The numbers that follow are not calculations or measurements: all are machine-learned estimates of what the specified method would give. Some random noise has been added.

With exchange and correlation described by ML-estimated HSE06, the defect-defect binding energy for substitutional N on the S site and the N_i defect on neighbouring sites in bulk 2H-WS2 (remark: all defects neutral) is 1.16 eV.
Using ML-estimated HSE06, we find that the pair binding strength (energy by which the neutral pair lies below its separate neutral constituents) for the Au_i defect next to Pt at an interstitial site in crystalline InGaZnO4, with Ga and Zn ordered in rows is 1.3 eV.
Property: pair binding energy (energy of the isolated neutral defects minus that of the neutral pair); system: a single Ba atom replacing W and As substituting for W side by side in monolayer WSe2; ML-estimated HSE06 value: 1.04 eV.
Turning to the nearest-neighbour pair of an interstitial Cu atom and a single Se atom replacing C in SiC (P63mc) (remark: all defects neutral), the ML-estimated HSE06 defect-defect binding energy amounts to about -0.1 eV.
When a complex of Ru substituting for Si and Bi occupying one O site at nearest-neighbour separation in ZrSiO4 (I41/amd) is treated with ML-estimated HSE06, the pair dissociation energy (energy needed to split the neutral pair into isolated neutral defects) is about 3.7 eV.
What does ML-estimated HSE06 give for the neutral complex binding energy of a defect pair in ZrO2 (P21/c) with B substituting for Zr next to an extra Zr atom between lattice sites? 7.0 eV.
With exchange and correlation described by ML-estimated HSE06, the binding energy (energy released when two neutral defects form a neutral pair) for W substituting for Ge adjacent to Ti at an interstitial site in GeO2 (P42/mnm) is 1.7 eV.
System: a complex of C occupying one O site and the Hf-on-Zr substitution at nearest-neighbour separation in ZrSiO4 (I41/amd); functional: ML-estimated HSE06; pair binding energy (energy of the isolated neutral defects minus that of the neutral pair): about -0.4 eV.
With the ML-estimated HSE06 functional, the defect-defect binding energy for litharge-type SnO containing an extra Fe atom between lattice sites and one Br atom in place of a host O atom as nearest neighbours (remark: all defects neutral) works out to -0.2 eV.
